monoclinic LiGdMgB₂N₄ [P2/m, monoclinic] by ML-r²SCAN -> shear modulus 45.7 GPa